Calculated results with some random noise added

According to approximate DFT-HSE06, a vacancy of Si next to interstitial H in 3C-SiC (F-43m) (remark: v_Si–H_i can rearrange into a lower defect; v_Si can rearrange into a lower defect) has an E_b (isolated defects minus complex) for E_F = E_v + E_g/2 of 4.05 eV.

According to approximate DFT-HSE06, Zr on Hf's site next to interstitial Li in monoclinic HfO2 (P21/c) (remark: some electrons of Zr_Hf–Li_i(0) may be the host's own; some electrons of Zr_Hf–Li_i(-1) may be the host's own) has an acceptor ionization energy (0/-) of 5.66 eV.

According to approximate DFT-HSE06, C on Si's site next to a vacancy of Si in diamond cubic Si (Fd-3m) (remark: the host may rearrange around v_Si(-2)) has an E_b (isolated defects minus complex) for (C_Si–V_Si)^{2-} from C_Si^{0} + V_Si^{2-} of 0.5 eV.

At the approximate DFT-HSE06 level, a Ti substitutional on Hf complexed with an Al substitutional on Si in tetragonal hafnium silicate (HfSiO4) (I41/amd, No. 141) shows a double acceptor level (-/2-) above E_v of 4.18 eV.